- orthorhombic Mg3ScZn4Sb2N9 in #44: ML-r2SCAN (remark: without LO-TO splitting) highest zone-center phonon 707 cm⁻¹
- Rh2Si/H-terminated diamond(001) Schottky contact: ML-r2SCAN interface energy 1.93 J/m²
- amorphous Zn33Se40Te27: ML-r2SCAN (remark: a learned potential made the glass) static dielectric constant 16.4
- Y4PtSe2 in Cmcm, neutral Se vacancy, Se-rich: ML-r2SCAN+rVV10 formation energy 4.84 eV
- BaMnSe2 in Pmn21: ML-r2SCAN+rVV10 bulk modulus 42.6 GPa
- trigonal Cs3Na2PuBr9 in #164: ML-r2SCAN+rVV10 hole mass 3.06 m_e
- Li2Mg3Si2 in P42mc: ML-r2SCANh predicted band gap 0.58 eV
- monoclinic CoTlF5 in #15: ML-r2SCAN+U+rVV10 formation energy -2.10 eV per atom